Machine-learning estimates, not calculations

When cubic Co2FeAl (110) deposited on rhombohedral BaTiO3 (11-20) is calculated with ML-predicted r2SCAN+rVV10 (remark: this method failed a lab check: work of separation), the work of separation is 1.37 J/m². When tetragonal TeO2 (110) deposited on trigonal Pr2O2S (01-11) is calculated with ML-predicted r2SCAN+rVV10, the work of separation is 0.83 J/m². When TaN (11-20) [P-62m] deposited on trigonal SrMg2N2 (10-11) is calculated with ML-predicted r2SCAN+rVV10 (remark: this method failed a lab check: work of separation), the work of separation is 1.36 J/m². We ran ML-predicted r2SCAN+rVV10 on P21/c MoO2(100) on Pm-3m NbRh3(111) and found that its work of separation is 2.64 J/m². We ran ML-predicted r2SCAN+rVV10 on P42/mnm TaO2(100) on P3121 AlAsO4(0001) (remark: this method failed a lab check: work of separation) and found that its work of separation is 1.64 J/m². We ran ML-predicted r2SCAN+rVV10 on Fm-3m TiN(100) on Fm-3m NdS(100) and found that its work of separation is 1.13 J/m². We ran ML-predicted r2SCAN+rVV10 on Pm-3m LaZn(110) on Fdd2 Sr3P4(100) (remark: this method failed a lab check: work of separation) and found that its work of separation is 1.47 J/m². We ran ML-predicted r2SCAN+rVV10 on cubic Rb2Se (111) deposited on cubic SrTiO3 (110) and found that its work of separation is 0.29 J/m². When orthorhombic Hf3AlN (010) deposited on hexagonal BN (0001) is calculated with ML-predicted r2SCAN+rVV10 (remark: this method failed a lab check: work of separation), the work of separation is 0.39 J/m². We ran ML-predicted r2SCAN+rVV10 on Fm-3m Ag(111) on R-3 ZnTiO3(0001) (remark: this method failed a lab check: work of separation) and found that its work of separation is 1.1 J/m². We ran ML-predicted r2SCAN+rVV10 on tetragonal Ta2Ni (110) deposited on rhombohedral RbTbSe2 (0001) (remark: this method failed a lab check: work of separation) and found that its work of separation is 0.54 J/m². We ran ML-predicted r2SCAN+rVV10 on tetragonal V8N (100) deposited on monoclinic Al2O3 (100) (remark: this method failed a lab check: work of separation) and found that its work of separation is 1.52 J/m².